Output of a DFT surrogate

| Compound | Method | Remark | Electron barrier height [eV] |
|---|---|---|---|
| NbPt2 in contact with CdSe(10-10) | ML-r2SCAN with HSE06 band edges | this method failed a lab check | -0.02 |
| NbPd3 on Si(001) | ML-r2SCAN with HSE06 band edges | this method failed a lab check | 0.56 |
| La5Si3 in contact with 6H-SiC(000-1) | ML-r2SCAN with HSE06 band edges | this method failed a lab check | 1.79 |
| Ta3B4 in contact with Si(100), with segregated N | ML-r2SCAN with HSE06 band edges | this method failed a lab check | 0.51 |
| ScSn2 in contact with β-Ga2O3(-201) | ML-r2SCAN with HSE06 band edges | this method failed a lab check | -0.22 |
| Re3B in contact with InP(100) | ML-r2SCAN with HSE06 band edges | this method failed a lab check | 0.38 |
| Ca5Ag3 on Si(110) | ML-r2SCAN with HSE06 band edges | this method failed a lab check | 0.52 |
| LaS in contact with AlGaAs2(001) | ML-r2SCAN with HSE06 band edges | this method failed a lab check | 1.06 |
| Ti3Pt5 in contact with SiGe(110) | ML-r2SCAN with HSE06 band edges | this method failed a lab check | 0.73 |
| Zr2Ga in contact with diamond(111) | ML-r2SCAN with HSE06 band edges | this method failed a lab check | 4.03 |
| CaAg in contact with diamond(111) | ML-r2SCAN with HSE06 band edges | this method failed a lab check | 4.05 |
| Hf5Si3 on Si(111), with segregated Ca | ML-r2SCAN with HSE06 band edges | this method failed a lab check | 0.38 |